NaLaGa3.84Al0.16Se8 displays an ML-estimated band gap of 2.69 electron-volts.
Here, GaGeSi has an ML-estimated work function of 4.18 eV.
Note that the room-temperature ML-estimated bandgap of Tl4PbS3 is 0.50 eV.
yeah ZnSbSe3 has an ML-estimated band gap of 1.3 electronvolts
The ML-estimated band gap of RbNiI3 (rubidium nickel iodide) is close to 1.50 eV.
KLi2SbS3 is known to have a room-temperature ML-estimated bandgap of 2.33 eV.
The ML-estimated band gap of AgGa0.75In0.25Se2 (silver gallium indium selenide) is 1.5 eV at ambient temperature.
Li1.8K0.2CdGeSe4; ML-estimated band gap; 2.06 eV